compound & space group & method & predicted band gap with SOC [eV] \\
\hline
As(SO$_4$)F$_3$ & P2$_1$2$_1$2$_1$ & ML-HSE & 5.89 \\